Estimated by a model fitted to DFT

According to surrogate r2SCAN, As migration by the vacancy mechanism in TiC (Fm-3m) (rock-salt, on C's site, paired with a vacancy of C) has a rate-limiting migration barrier of 4.91 eV.
At the estimated HSE06 level, substitutional C on the Ti sublattice next to In at a Ti site in rutile TiO2 shows a pair binding energy at total charge 0 of 0.4 eV.
According to surrogate HSE06, the Sb_Si-Se_C complex in 4H-SiC has a fixed-charge binding energy for Sb_Si(+1) + Se_C(0) + e⁻ → Sb_Si–Se_C(0) of 0.39 eV.
According to estimated r2SCAN, the 0 state of the interstitial B atom in α-quartz SiO2 has a rate-limiting migration barrier of 2.1 eV.
At the estimated HSE06 level, Hf substituting for Zn paired with interstitial H in wurtzite ZnO (remark: shallow levels aren't counted) shows a +3/+1 ionization level above the VBM of 2.28 eV.
At the surrogate HSE06 level, the Lu_B-W_B complex in cubic BN (remark: shallow levels aren't counted) shows a charge transition level (+1/0) below the conduction band minimum of 1.58 eV.
According to estimated HSE06, a nearest-neighbor pair of a Ge atom occupying a Sn site and substitutional Be on the Sn sublattice in rutile SnO2 (P42/mnm) (remark: shallow levels aren't counted) has a location of ε(0/-1) above the valence band edge of 1.17 eV.
According to ML-estimated HSE06, Hf occupying one O site and an extra K atom between lattice sites on neighbouring sites in HfZrO4 (Pc) (an ordered alloy) has an energy gain upon Hf_O(+6) + K_i(+1) → Hf_O–K_i(+7) of -0.62 eV.
According to ML-predicted HSE06, Na on Be's site next to interstitial H in wurtzite BeO (P63mc) (remark: shallow levels aren't counted) has a transition level for 0/-2 relative to the VBM of 6.45 eV.
At the surrogate HSE06 level, a pair made of substitutional Re on the Zr site and an interstitial vanadium atom in monoclinic zirconium oxide shows an Eb (positive means attraction) for Re_{Zr}⁰ + vanadiumᵢ⁺ ⇌ (Re_{Zr}–vanadiumᵢ)⁺ of 0.8 eV.
At the ML-estimated HSE06 level, a complex of I on the O sublattice and N occupying one O site at nearest-neighbour separation in β-Ga2O3 shows a binding energy associated with I_O(+1) + N_O(-1) → I_O–N_O(0) of 0.64 eV.
According to ML-HSE06, a nearest-neighbor pair of the indium vacancy and boron replacing an indium atom in cubic InP (F-43m) has a binding energy associated with B_In(0) + v_In(-1) → B_In–v_In(-1) of 0.2 eV.